Re3B/AlGaN2 (000-1) Schottky contact by ML-r2SCAN => specific interfacial energy 2.70 J m-2
Sc2CuS4 (P21/c) by ML-r2SCAN => estimated bandgap energy 1.15 eV
Zr0.54La0.46Ox glass by ML-r2SCAN+rVV10 (remark: a learned potential made the glass) => formation energy per atom -3.73 eV atom⁻¹
monoclinic La2ZnMnO6 by ML-r2SCAN+U, averaged at 300 K => average effective mass of holes 1.77 m_0
Mg-Mo-Ir compound MgMo2Ir4 (I4/mmm, tetragonal), (101) slab by ML-r2SCAN => WF 4.42 eV
K3Ga2Pd2 (P4/mmm), (101) surface by ML-r2SCAN+rVV10 => WF 2.25 eV
silver titanium oxide (Ag2Ti4O9) (C2/m, monoclinic), Ti-site Nb (Nb_Ti) by ML-DD-RSH-CAM (remark: further charges may be stable) => E(+1/0) - E_VBM 3.06 eV
NaLiSn2N2 (Pmn21), (110) surface by ML-r2SCAN+rVV10 => ionization energy 3.69 eV
rhodium gallium phosphide (Rh2GaP) (Pmc21, orthorhombic) by ML-r2SCAN => ωp 3.41 eV
Zr12Sc4Te7C8Se (Cm, monoclinic) by ML-r2SCAN => rigidity modulus 82 GPa
YGa6 on GaSb(110) by ML-r2SCAN with HSE06 band edges (remark: this method failed a lab check) => n-SBH 0.32 eV
sodium platinum phosphide (Na2Pt3P) (R-3m, rhombohedral) by ML-r2SCAN => bulk modulus B 127 GPa
Pm-3m NiAl (110) deposited on I4/m XeIF7 (112), lattice match 4 by ML-r2SCAN+rVV10 (remark: this method failed a lab check) => work of interfacial separation 3.08 J m-2
tantalum chromium silicide (Ta4CrSi2) (I41/amd, tetragonal) by ML-r2SCAN => average linear thermal expansivity at T = 300 K 6.0 ppm/°C
La0.7Al0.3O1.5 in contact with GaAs by ML-r2SCAN with hybrid band edges (remark: a learned potential made the glass; this method failed a lab check) => electron barrier from GaAs into La0.7Al0.3O1.5 2.16 eV
scandium titanium germanide (Sc2Ti3Ge6) (I4mm, tetragonal), (101) slab by ML-BEEF-vdW, on RPBE's structures => adsorption energy ΔE_H calculated with the BEEF-vdW functional -0.37 eV
Gd4Se3SI4 (Pm) by ML-r2SCAN+rVV10 => estimated bandgap energy 2.15 eV
1L BiOCl/AuAl2 (111) interface by ML-r2SCAN+rVV10 => Wad (unrelaxed) 0.35 J m-2
Al-Ni-Ru compound Al3NiRu4 (R-3m, rhombohedral) by ML-r2SCAN => ωp 4.72 eV
bilayer of HgBi2S4 by ML-r2SCAN+rVV10 (remark: this method failed a lab check) => interlayer separation energy 0.501 J m-2
Sr6ScAl(BO3)6 (R-3), Cd on B's site, in the growth that favours it most by ML-r2SCAN with HSE06 band edges (remark: further charges may be stable) => defect formation enthalpy with the Fermi energy at midgap 1.64 eV
amorphous Si58Ge31B11 oxide by ML-r2SCAN+rVV10 (remark: a learned potential made the glass) => mass density (ρ) 2.64 g/cm^3
Sr3V2S8 (R-3m) by ML-r2SCAN+rVV10 => bulk modulus B 47.7 GPa
Rb6(O2)Cl4 (R-3c, rhombohedral) by ML-r2SCAN+rVV10 => E_form -1.87 eV atom⁻¹
Ge–P–Se glass (24 at.% Ge, 19 at.% P and 57 at.% Se) by ML-r2SCAN+rVV10 (remark: a learned potential made the glass) => mass density (ρ) 3.90 g/cm^3
Mg–Ni–Hf glass (54 at.% Mg, 27 at.% Ni and 19 at.% Hf) by ML-r2SCAN (remark: a learned potential made the glass) => formation energy per atom -0.08 eV atom⁻¹
strontium scandium bromide (SrSc2Br8) (C2/m, monoclinic) by ML-HSE06 => estimated bandgap energy 4.00 eV
gadolinium lutetium molybdenum oxide (Gd7LuMo12O48) (Cm, monoclinic) by ML-r2SCAN0 => static k value 7.5
calcium palladium arsenide (CaPd2As2) (P4/nmm, tetragonal) by ML-r2SCAN => ωp 4.23 eV
Mg2TiNbO5N (P-1, triclinic) by ML-r2SCAN => me* 3.3 m_0
Ag–Ge–Te–S glass (17 at.% Ag, 33 at.% Ge, 26 at.% Te and 24 at.% S) by ML-r2SCAN+rVV10 (remark: a learned potential made the glass) => formation energy per atom -0.05 eV atom⁻¹
thoreaulite (SnTa2O6), O vacancy diffusion, ion charge: -2, path: the easiest by ML-r2SCAN on a learned potential's paths => migration barrier 1.09 eV